Estimated by a model fitted to DFT

At the estimated r²SCAN+rVV10 level, a Ca(001) coating on C40-type TaSi2(10−11) (remark: this method has passed no lab check, and failed one on pairs that react) shows an interface separation energy of 2.1 J/m^2.
According to estimated r²SCAN+rVV10, a Be(0001) coating on B-ended aluminium diboride-type ScB2(11−21) (remark: this method has passed no lab check, and failed one on pairs that react) has an interface separation energy of 3.7 J/m^2.
According to estimated r²SCAN+rVV10, hexagonal GaN(10-10) covered by trigonal SrSb2O6(11-20) has a work of separation per unit area of 2.2 J/m^2.
At the estimated r²SCAN+rVV10 level, monoclinic AlWO4(20-1) covered by 2H-AgAlO2(10-10) shows a work of separation per unit area of 0.5 J/m^2.
At the estimated r²SCAN+rVV10 level, β-PbF2(111) covered by hexagonal Ti(10-10) (remark: this method failed a lab check: work of separation) shows a work of separation per unit area of 2.6 J/m^2.
According to estimated r²SCAN+rVV10, tetragonal K2PtCl4(201) covered by tetragonal PtS(101) has a work of separation per unit area of 0.5 J/m^2.
At the estimated r²SCAN+rVV10 level, tetragonal SnO(001) covered by hexagonal Mg(10-10) (remark: this method failed a lab check: work of separation) shows a work of separation per unit area of 0.4 J/m^2.
According to estimated r²SCAN+rVV10, trigonal SrMg2N2(0001) covered by cubic CsBr(100) has a work of separation per unit area of 0.2 J/m^2.
According to estimated r²SCAN+rVV10, cubic RuSi(100) covered by cubic LaH2(111) (remark: this method failed a lab check: work of separation) has a work of separation per unit area of 2.8 J/m^2.
According to estimated r²SCAN+rVV10, cubic Ag2O(110) covered by rhombohedral NaLuS2(0001) has a work of separation per unit area of 1.5 J/m^2.
At the estimated r²SCAN+rVV10 level, C2/c Cu6Sn5(100) on Fm-3m Na2Te(110) (remark: this method failed a lab check: work of separation) shows a work of separation per unit area of 0.7 J/m^2.
According to estimated r²SCAN+rVV10, P-3m1 Rb2PtC2(11-20) on P63/mmc LiO(0001) has a work of separation per unit area of 0.9 J/m^2.
At the estimated r²SCAN+rVV10 level, cubic AlSb(100) covered by rhombohedral CuRhO2(01-12) shows a work of separation per unit area of 1.7 J/m^2.
At the estimated r²SCAN+rVV10 level, cubic Si(111) covered by orthorhombic Cu2SnTe3(101) (remark: this method failed a lab check: work of separation) shows a work of separation per unit area of 1.6 J/m^2.
According to estimated r²SCAN+rVV10, a Ba(110) coating on Pt-ended delafossite-type PtCoO2(0001) (remark: this method has passed no lab check, and failed one on pairs that react) has an interface separation energy of 3.5 J/m^2.
According to estimated r²SCAN+rVV10, Im-3m K(100) on P63/mmc Zr2InN(0001) has a work of separation per unit area of 1.1 J/m^2.